Estimated by a model fitted to DFT

bulk 2H-WS2, one C atom in place of a host S atom next to substitutional Se on the S site; ML-estimated HSE06 (remark: shallow levels aren't counted); transition level above valence band (0/-1) 0.57 eV
3C-SiC [F-43m], interstitial Fe next to interstitial H; ML-HSE06 (remark: shallow levels aren't counted); position of the +2/+1 level above the VBM 0.96 eV
HfO2 [Pca21], Fe on Hf's site next to Sc on Hf's site; ML-HSE06 (remark: shallow levels aren't counted); transition level above valence band (-1/-2) 1.55 eV
silicon, Zn occupying one Si site immediately neighbouring Li on the Si sublattice; ML-predicted HSE06 (remark: shallow levels aren't counted); thermodynamic charge transition level (-1/-2) from the valence band 1.04 eV
wurtzite GaN, Lu_Ga substitution next to a Mn_Ga substitution; ML-HSE06 (remark: shallow levels aren't counted); +1/0 ionization level above the VBM 0.88 eV
β-Ga2O3, Fe_i interstitial beside a barium atom occupying a gallium site; ML-predicted HSE06 (remark: shallow levels aren't counted); 0/-1 thermodynamic level (from VBM) 4.08 eV
wurtzite AlN [P63mc], single Nb atom replacing Al with N occupying one Al site as its nearest neighbour; estimated HSE06 (remark: shallow levels aren't counted); -3/-4 ionization level above the VBM 5.54 eV
rutile GeO2 [P42/mnm], nearest-neighbour pair of substitutional Lu on the Ge site and one Co atom in an interstitial position; surrogate HSE06 (remark: shallow levels aren't counted); thermodynamic +2/+1 level above the valence band 0.83 eV
HfSiO4 [I41/amd], B_Si substitution next to a Mn_i interstitial; ML-predicted HSE06 (remark: shallow levels aren't counted); transition level above valence band (0/-1) 5.16 eV
ZB GaAs, Cu substituting for Ga in the first coordination shell of a single Sb atom replacing Ga; estimated HSE06 (remark: shallow levels aren't counted); ε(+1/0) above the valence band maximum 0.06 eV
bixbyite In2O3, Ag replacing an In atom next to a Ni interstitial; ML-HSE06 (remark: shallow levels aren't counted); transition level above valence band (+1/0) 0.56 eV
crystalline InGaZnO4, with Ga and Zn ordered in rows, Al_Zn-Fe_In pair; surrogate HSE06 (remark: shallow levels aren't counted); transition level above valence band (+1/0) 2.21 eV